Estimates for ideal, clean interfaces

| Crystal | Theory | Work of interfacial separation [J/m^2] |
|---|---|---|
| K₃AuO (110)/cubic GeTe (110) stack | surrogate r2SCAN+rVV10 | 0.43 |